MoMn4Al (space group F-43m) was studied in ML-r2SCAN, where its energy of formation equals 0.07 eV per atom.
K2CdPt2O6 (space group C2/m) was studied in ML-r2SCAN, where its energy of formation equals -1.14 eV per atom.
Within ML-r²SCAN+U, AgNiCuO4 (space group Imma, #74) is found to have an energy of formation of -0.64 eV per atom.
ordered CaIn0.5Ga0.5I3 (space group P2_1/m, #11) was studied in ML-r²SCAN+rVV10, where its energy of formation equals -1.25 eV per atom.
Cs2MgCdAg2Sn2Te8 (space group P-1) was studied in ML-r2SCAN, where its energy of formation equals -0.59 eV per atom.
Hf3In2Sb6P4 (space group Pm) was studied in ML-r²SCAN+rVV10, where its energy of formation equals -0.48 eV per atom.
Within ML-r2SCAN, Ca6PdAg5 (space group Cmmm, #65) is found to have an energy of formation of -0.32 eV per atom.
Within ML-r²SCAN+rVV10, PtSn3O5 (space group Pm) is found to have an energy of formation of -1.54 eV per atom.
YRuAl (space group Pnnn, #48) was studied in ML-r2SCAN, where its energy of formation equals -0.59 eV per atom.
Within ML-r2SCAN, Ta4Nb5Mo (space group P4/mmm) is found to have an energy of formation of -0.02 eV per atom.
BaInCo3Sn2Pt10 (space group C2/m) was studied in ML-r2SCAN, where its energy of formation equals -0.37 eV per atom.
Sr2CaRuO6 (space group Fm-3m, #225) was studied in ML-r2SCAN, where its energy of formation equals -2.37 eV per atom.